LaCo3Si2 (space group Imma) by ML-r2SCAN => cohesion energy 5.13 eV/atom
Ca6N3F (space group Cmc2_1) by ML-r²SCAN+rVV10 => cohesion energy 4.25 eV/atom
Pa3PN4 (space group Cmcm) by ML-r2SCAN => cohesion energy 7.09 eV/atom
CsKCdH4 (space group Cmcm) by ML-r2SCAN => cohesion energy 1.89 eV/atom
Pd6OSn2 (space group Pmmm) by ML-r2SCAN => cohesion energy 4.29 eV/atom
Ni2GeTe2Se (space group P2_1) by ML-r2SCAN => cohesion energy 3.57 eV/atom
Ba8Mn6Au2BrCl3 (space group I-43m) by ML-r2SCAN => cohesion energy 3.33 eV/atom
Ni5Pd2Mg (space group Fmmm) by ML-r2SCAN => cohesion energy 4.25 eV/atom
AuSbP2Sn6 (space group R-3) by ML-r²SCAN+rVV10 => cohesion energy 3.43 eV/atom
Ca2PbSiTeSe3 (space group Pmmm) by ML-r2SCAN => cohesion energy 3.94 eV/atom
PbZnIn4Sc4F30 (space group P-1) by ML-r²SCAN+rVV10 => cohesion energy 4.76 eV/atom
Y2ZnSnO6 (space group P1) by ML-r2SCAN => cohesion energy 5.81 eV/atom
CaRuCuSi2 (space group I-4m2) by ML-r2SCAN => cohesion energy 4.84 eV/atom
Ag2ZnBr4 (space group P-1) by ML-r2SCAN => cohesion energy 2.46 eV/atom
LiVBi4Ir2O12 (space group P2_1/c) by ML-r2SCAN => cohesion energy 4.60 eV/atom
TaCrRh2 (space group P4/mmm) by ML-r2SCAN => cohesion energy 6.02 eV/atom
Mg4Mn3Nb2Zn2Mo4O24 (space group P-1) by ML-r²SCAN+rVV10 => cohesion energy 5.71 eV/atom
AgPbSbCl6 (space group P-31c) by ML-r²SCAN+rVV10 => cohesion energy 2.92 eV/atom
TaNb6Al (space group Pm-3) by ML-r2SCAN => cohesion energy 6.41 eV/atom
Sr3AuZn3 (space group I4/mmm) by ML-r2SCAN => cohesion energy 2.24 eV/atom
AuSn5Si (space group R-3m) by ML-r2SCAN => cohesion energy 3.38 eV/atom
LaTbSi2 (space group Amm2) by ML-r2SCAN => cohesion energy 5.21 eV/atom
CaIn2N3 (space group P-3m1) by ML-r2SCAN => cohesion energy 3.85 eV/atom
Mg5Zn3Ta4O18 (space group P3) by ML-r2SCAN => cohesion energy 5.99 eV/atom